Estimates, from a fitted model

Table. ML-estimated band-gap energy [eV].
AlBiBa2O5 is 3.42
Br5.96Cl0.04Rb2Te is 2.04
Al3GeCs3Se8 is 2.50
ZnMn2Tm2Sb2P2 is 0.34
LuHS is 2.70
Rh0.7Cr0.3S3 is 0.98
SnGa2S4 is 2.46
Lu9Gd3TeBi2S20 is 1.51
TiSe1.85O0.15 is 0.04
InScMgSe4 is 1.93
Ca2Mn3BeP4 is 0.75
Nd4Cl2O11 is 5.13
Ag2Ge0.9Sn0.1S3 is 1.93
TaEuO4 is 4.40
Ge0.95Si0.05O is 2.66
CaNaRe3O11.7S0.3 (space group P63/m) is 3.59